Machine-learning estimates for real and hypothetical materials:

Calculations on a film of cubic In2O3(110) on orthorhombic ZnGeN2(010) with ML-r²SCAN+rVV10 with HSE06 band edges yield a VBM of In2O3 relative to ZnGeN2 of -1.25 eV.

Calculations on a film of tetragonal CuInS2(110) on trirutile MgSb2O6(100) with ML-r²SCAN+rVV10 with HSE06 band edges yield a VBM of CuInS2 relative to MgSb2O6 of 2.67 eV.

Calculations on a film of cubic NaCl(100) on tetragonal Zr3GeO8(001) with ML-r²SCAN+rVV10 with HSE06 band edges yield a VBM of NaCl relative to Zr3GeO8 of 0.22 eV.

With ML-r²SCAN+rVV10 with HSE06 band edges, we obtain for a film of cubic KMgF3(100) on wurtz-kesterite Ag2ZnSiS4(010) a VBM of KMgF3 relative to Ag2ZnSiS4 of -3.23 eV.

Calculations on a film of tetragonal La2Pd2O5(100) on cubic C(110), coincidence cell 3 with ML-r²SCAN+rVV10 with HSE06 band edges yield a VBM of La2Pd2O5 relative to C of 0.00 eV.

With ML-r²SCAN+rVV10 with HSE06 band edges, we obtain for Fm-3m PbS(100) on Cmc21 Bi2GeO5(110), fit 2 a VBM of PbS relative to Bi2GeO5 of 2.41 eV.

With ML-r²SCAN+rVV10 with HSE06 band edges, we obtain for R-3m LaCuO2(01-12) on P-3m1 ZrS2(0001) a VBM of LaCuO2 relative to ZrS2 of 0.48 eV.

With ML-r²SCAN+rVV10 with HSE06 band edges, we obtain for P63mc CdSe(11-20) on Ia-3 Gd2O3(110) (remark: 4f levels left out) a VBM of CdSe relative to Gd2O3 of 1.16 eV.